# Properties predicted by machine learning for known or invented materials

Calculations on Hf2Ti6GaGe2C (Pmm2) with ML-DFT-r2SCAN yield a hyperbolic spectral bandwidth Δ(ħω) of 0.000 eV. Calculations on Dy6C2Se3S (C2/m) with ML-DFT-r2SCAN yield a hyperbolic spectral bandwidth Δ(ħω) of 0.018 eV.